These calculated values have been blurred a little, so none is exact.

The entry for the H–vacancy complex (Hᵢ–V(Si)) in HfSiO₄ (No. 141) (remark: the host may rearrange around v_Si–H_i(0); v_Si(0) can rearrange into a lower defect; v_Si can rearrange into a lower defect) records the approximate hybrid DFT (HSE06) binding energy (positive if they attract) (between neutral defects) as 6.8 eV.
In the approximate r2SCAN with hybrid band edges description of an a-Sm₀.₇B₀.₃O₁.₅ gate dielectric on GaN (remark: a learned potential made the glass; 4f levels left out), the hole barrier is about 1.34 eV.
As for interstitial oxygen at the interface of Si₀.₅Ge₀.₅ grown on (001)-oriented germanium (2D concentration of 0.78×10¹⁴ atoms per cm²) (remark: the alloy is an ordered stand-in), the shift of the band offsets (Si0.5Ge0.5 less Ge) with approximate DFT (r2SCAN) comes out at about 0.0 eV.
Approximate DFT (r2SCAN) segregation energy (from the interior of Si) for S substituting for Ge or Si at the Ge/Si(001) heterointerface (2D concentration of 1.69×10¹⁴ atoms per cm²): 0.0 eV.
Modelling migration of the H interstitial in Cu with approximate DFT (r2SCAN), one finds that the migration barrier (in all three dimensions) is 0.77 eV.
The segregation energy from the bulk obtained with approximate r2SCAN (VASP, relaxed, spin orbit: False) for substitutional Sn on Si site 9 (6 Ti and 3 Si neighbors) in the film of the amorphous Ti₀.₅₀Si₀.₅₀/Si contact (sample 1) is 0.78 eV.
The upper bound on the migration barrier (in all three dimensions) that approximate DFT (r2SCAN) assigns to migration of the Ga interstitial in TiO₂ (No. 136, rutile, 3+ charge state) is about 1.31 eV.
The approximate hybrid DFT (HSE06) result for the transition level below conduction band (0/-1) of Al on In's site next to Zn on In's site in bixbyite In2O3 (Ia-3) is 1.61 eV.
In this work, the electron barrier for an Ag (111) coating on La₂SiO₅ (−101) at the approximate r2SCAN+rVV10 with HSE06 band edges level is 2.7 eV.
